1. Mg1 Rh2 Sc5 [Pbam]: ML-DFT-r2SCAN density 4.62 g/cc
2. Co1 Mo1 O6 Zn2 [P4₂/n]: ML-DFT-r2SCAN density 5.50 g/cc
3. W17Mo3S38 [Fmm2]: ML-r²SCAN+rVV10 density 7.32 g/cc
4. Ni2Mn3Ti(PHg4)6 [P1]: ML-r²SCAN+U density 11.2 g/cc
5. Ba1 O6 Pt1 W1 [P312]: ML-DFT-r2SCAN density 7.37 g/cc
6. Cu3 S2 Tl1 [C2/m]: ML-r²SCAN+rVV10 density 7.20 g/cc
7. Cu3 F20 Fr3 Rb2 [P4/mbm]: ML-DFT-r2SCAN density 4.73 g/cc
8. Ho6 O17 Ra3 Sr3 Zn2 [P-62m]: ML-DFT-r2SCAN density 8.13 g/cc
9. C26H16CuN4O4 [P-1]: ML-r²SCAN+rVV10 density 1.66 g/cc
10. Bi1 Cd4 Li1 N4 [P2/m]: ML-DFT-r2SCAN density 7.37 g/cc
11. B1 I4 Rb1 [Pnma]: ML-DFT-r2SCAN density 4.09 g/cc
12. Au1 Nb1 Pt1 [Pnma]: ML-DFT-r2SCAN density 16.2 g/cc
13. CsAl15SnAs3P13 [P-1]: ML-r²SCAN+rVV10 density 2.89 g/cc
14. As6 Fe3 Li3 Mg2 O29 Sn3 [Ibca]: ML-r²SCAN+U density 4.73 g/cc
15. C11 Ta15 Zr1 [C2/m]: ML-DFT-r2SCAN density 14.1 g/cc
16. Mn3CdCo8C4S4 [I4mm]: ML-DFT-r2SCAN density 6.35 g/cc